# Output of a DFT surrogate for known or invented materials (not calculations)

Ra2GdLu3Ti8Te24 in Pbca by ML-r²SCAN+rVV10 -> predicted Eg 0.33 eV
Sr2Al2GeO7 in P21, monoclinic by ML-DFT-HSE06 -> predicted Eg 5.59 eV
amorphous Sn41La40Si12Zn7 oxide by ML-r²SCAN+rVV10 (remark: a learned potential made the glass) -> Young's modulus E 92 GPa
Ba2Ga in Pnma by ML-DFT-PBEsol -> enthalpy of formation -0.25 eV atom⁻¹
As3Ge36S50Se11 glass by ML-r²SCAN+rVV10 (remark: a learned potential made the glass) -> Young's modulus E 21.7 GPa
titanium dioxide (TiO2) in P42/n, tetragonal, (110) slab by ML-DFT-r2SCAN -> IP 8.00 eV
Pb2ZrO5 in P-1, triclinic by ML-r²SCAN+rVV10 -> electron band mass 0.93 m_e
nickel(II) sulfide (NiS) in P42/mmc, tetragonal, sulfur vacancy defect (Vac_{S}), defect formation energy minimized over growth conditions by ML-r²SCAN with HSE06 band edges (remark: further charges may be stable) -> defect formation energy with EF halfway between the VBM and CBM 2.21 eV
alpha-chromium, dilute limit of P doping by ML-DFT-r2SCAN -> E_sol relative to the pure solute element -0.10 eV
ZnIn2Ni16Pd4 in P3m1, trigonal by ML-DFT-r2SCAN -> enthalpy of formation -0.04 eV atom⁻¹
Rh2CoTe in I4/mmm, tetragonal, rhodium diffusion via vacancies, path: the easiest by ML-r²SCAN on a learned potential's paths -> migration energy 1.76 eV
Ta2AlC/ZnO(10-10) interface by ML-DFT-r2SCAN -> interfacial energy -1.68 J/m^2
Mn14Nb12Al3Ga3 in P2 by ML-DFT-r2SCAN -> intrinsic resistivity at 300 K 133 μΩ cm
Na3Au2Sn(110) slab in Fmm2, orthorhombic by ML-DFT-r2SCAN -> surface energy per unit area 0.38 J/m^2
amorphous Si63Ta37 oxide by ML-DFT-HSE06 (remark: a learned potential made the glass) -> predicted electronic gap counting tail states 5.23 eV
amorphous In oxynitride with 43% N by ML-DFT-r2SCAN (remark: a learned potential made the glass) -> static k value 19.3
Ta0.69Ba0.16Nb0.15O2.26 glass by ML-r²SCAN+rVV10 (remark: a learned potential made the glass) -> formation energy relative to the pure elements -3.09 eV atom⁻¹
amorphous Hf51Ta39Si10 oxide by ML-r²SCAN+rVV10 (remark: a learned potential made the glass) -> material density 7.98 g/cm³
NiSnAs(011) slab in P21/c, monoclinic by ML-DFT-r2SCAN -> WF 4.58 eV
Rb3BI6 in P3, trigonal by ML-DFT-HSE06 -> predicted Eg 3.57 eV
Ag3Zn7Ga(10-10) slab in P3m1, trigonal by ML-DFT-r2SCAN -> WF 4.32 eV
Cs2Rb4Er3Tl3Br18 in P21/c, monoclinic by ML-DFT-HSE06 (remark: 4f levels left out) -> predicted Eg 4.73 eV
CoAlBO4 in Pc, monoclinic by ML-r²SCAN+U -> enthalpy of formation -2.53 eV atom⁻¹
silver (Ag) in Fm-3m, cubic, dilute limit of Cu doping by ML-DFT-r2SCAN -> E_sol relative to the pure solute element 0.42 eV